Predictions of a model fitted to DFT for real and hypothetical materials (not calculations).

We ran ML-r²SCAN shifted to the HSE06 gap on Tm2Ce3Li6Rb6O15 (space group P31) and found that its direct-transition absorption coefficient α(589 nm) is 0.0 per μm.

We ran ML-r2SCAN on TiSr2SiN4 (space group Pca21) and found that its combined IR intensity of all vibrational modes is 9894 km/mol.